# Approximate values from a learned model for known or invented materials (not simulated directly)

Formula  Space group  Case  Theory  Remark  Result
Ba3(BS3)P  P63/mmc, hexagonal  -  ML-r²SCAN+rVV10  -  direction-averaged phonon thermal conductivity of the isotopically pure crystal at room temperature from the Boltzmann transport equation with r2SCAN 1.28 W/m·K
Gd14Hg14As16Ir7Rh  Cmc21, orthorhombic  -  ML-r2SCAN meta-GGA  -  modulus of rigidity (G) 35.3 GPa
PbZrxSn1−xO3 (x = 0.25)/SrHfO3 heterojunction on a (001) BaSn0.75Ti0.25O3 substrate  -  -  an ML model of a dielectric-dependent hybrid with spin–orbit coupling  this method failed a lab check  E_c(second layer) - E_c(first layer) 1.98 eV
MoSi2(101) (I4/mmm) on an AgAlTe2(101) (I-42d) substrate  -  -  ML-r²SCAN+rVV10 with HSE06 band edges  this method failed a lab check  φ_Bn 1.04 eV
amorphous Si–Sr–Al–O–N (22.5 at.% Si, 9.6 at.% Sr, 8 at.% Al, 46.1 at.% O and 13.8 at.% N)  -  -  an ML model of a learned potential  -  dens. 3.15 g/cm^3
Sc2MgPd3  P-3m1, trigonal  pair of Mg_Sc and Sc_Mg antisite defects, charge: 0  ML-r2SCAN meta-GGA  -  energy required to interchange two atoms on nearby lattice sites 0.13 eV
CaIn2SiSe8  P1  -  ML-r²SCAN+rVV10  -  ΔE_f -0.73 eV atom⁻¹
R-3m RbDyO2(0001) on F-43m InAs(100), fit 3  -  -  ML-r²SCAN+rVV10 with HSE06 band edges  4f levels left out  E_v(film) - E_v(substrate) 0.08 eV
Tl2ZnSiS4  I-4, tetragonal  point defect Vac_S, in the growth that favours it most  ML-r²SCAN+rVV10 with HSE06 band edges  further charges may be stable  formation energy (E_F = E_g/2) 1.52 eV
film of SiO2(110) (I-42d) on Sc2O3(100) (Ia-3)  -  -  ML-r²SCAN+rVV10 with HSE06 band edges  -  E_v(film) - E_v(substrate) -1.44 eV
RhSbS3  R-3, rhombohedral  -  ML-HSE06 hybrid DFT  -  predicted E_g 0.91 eV
SrCu  R-3m, rhombohedral  (0001) slab  ML-RPBE  -  RPBE ΔE_ads(*H) -0.39 eV
Ba3Pb3Ti5GeO18  Cm, monoclinic  -  ML-r2SCAN meta-GGA  -  hole mass 1.29 m0
interface between Mg0.9Ti0.1O1.1 and InGaAs2  -  -  ML-r²SCAN with hybrid band edges, after melting in r²SCAN  this method failed a lab check  conduction-edge offset (insulator relative to the semiconductor) 2.57 eV
amorphous Ta16.2Ti6.2La5.9Nb2.8O68.8  -  -  ML-r2SCAN meta-GGA  a learned potential made the glass  static relative permittivity 21.8
Ni3CoO4  Cmmm, orthorhombic  -  ML-r²SCAN+U  -  ΔE_f -1.24 eV atom⁻¹